Co(10-10)–monolayer PdSe2 interface by ML-r2SCAN+rVV10 -> energy per unit area to separate the interface into unrelaxed slabs 3.57 J/m^2
InxGa1−xSb (x = 0.25)/InP interface grown on GaSb(110) by ML-HSE06 + spin-orbit coupling (remark: this method failed a lab check) -> CBO (InP relative to In0.25Ga0.75Sb) -0.59 eV
As0.5Se0.31Ga0.09Te0.07Si0.03 glass by an ML model of a learned potential -> mass density 4.53 g/cm3
filled skutterudite YFe4P12(411) surface by ML-r2SCAN+rVV10 -> γ_surf 1.84 J/m^2
K2UTe3O12 in R-3m, neutral O vacancy, O-rich by ML-DFT (r2SCAN) -> formation enthalpy 1.74 eV
NiCoTa in I4mm by ML-DFT (r2SCAN) -> compression modulus 221 GPa
Ce2Sn2O7 in Fd-3m by ML-r2SCANh (remark: without LO-TO splitting) -> ω_max(Γ) 689 cm⁻¹
GaSiO3 in P-31m by ML-DFT (r2SCAN) -> effective mass of holes 0.82 m0